A fitted model's guesses

Calculations on Ga(010) on an ilmenite-structured MgTiO₃(10−14) substrate with ML-r2SCAN+rVV10 with HSE06 band edges yield a Schottky barrier Φ_n of 1.1 eV.

Calculations on Ni(001) on BaO-ended BaZrO3(001) (cubic perovskite structure) with ML-r2SCAN+rVV10 with HSE06 band edges yield a Schottky barrier Φ_n of 1.6 eV.

Calculations on Pt(001) on a β-NaFeO2-structured LiGaO₂(010) substrate with ML-r2SCAN+rVV10 with HSE06 band edges yield a Schottky barrier Φ_n of 2.1 eV.

Calculations on Mg(0001) on a wurtzite-structured GaN(11−20) substrate with ML-r2SCAN+rVV10 with HSE06 band edges yield a Schottky barrier Φ_n of 1.1 eV.

With ML-r2SCAN+rVV10 with HSE06 band edges, we obtain for Au(111) on a rutile-structured MgF₂(100) substrate a Schottky barrier Φ_n of 3.2 eV.

Calculations on Ag(111) on a Si-terminated X1 oxyorthosilicate-structured La₂SiO₅(010) substrate with ML-r2SCAN+rVV10 with HSE06 band edges yield a Schottky barrier Φ_n of 2.4 eV.

Calculations on Sb(0001) on a Zr-terminated orthorhombic perovskite-structured CaZrO₃(010) substrate with ML-r2SCAN+rVV10 with HSE06 band edges yield a Schottky barrier Φ_n of 3.0 eV.

Calculations on Al3Sc(111) on NaCl(001) (rock salt structure) with ML-r2SCAN+rVV10 with HSE06 band edges yield a Schottky barrier Φ_n of 2.8 eV.

With ML-r2SCAN+rVV10 with HSE06 band edges, we obtain for Ag(001) on an orthorhombic perovskite-structured NaTaO₃(001) substrate a Schottky barrier Φ_n of 0.2 eV.

Calculations on Na(110) on ZrO2(210) (polar orthorhombic hafnia structure) with ML-r2SCAN+rVV10 with HSE06 band edges yield a Schottky barrier Φ_n of 0.8 eV.

Calculations on Al3Sc(111) on Y2Si2O7(110) (thortveitite structure) with ML-r2SCAN+rVV10 with HSE06 band edges yield a Schottky barrier Φ_n of 1.9 eV.

Calculations on Os(0001) on NaTaO3(010) (orthorhombic perovskite structure) with ML-r2SCAN+rVV10 with HSE06 band edges yield a Schottky barrier Φ_n of 0.7 eV.

Calculations on RuAl(110) on a cubic perovskite-structured KTaO₃(110) substrate with ML-r2SCAN+rVV10 with HSE06 band edges yield a Schottky barrier Φ_n of -0.2 eV.

With ML-r2SCAN+rVV10 with HSE06 band edges, we obtain for Ru(0001) on BeO(10−10) (wurtzite structure) a Schottky barrier Φ_n of 5.5 eV.

Calculations on Rh(001) on ZrO2(001) (baddeleyite structure) with ML-r2SCAN+rVV10 with HSE06 band edges yield a Schottky barrier Φ_n of 1.8 eV.

Calculations on Sb(0001) on a rhombohedral perovskite-structured LaAlO₃(10−10) substrate with ML-r2SCAN+rVV10 with HSE06 band edges yield a Schottky barrier Φ_n of 2.2 eV.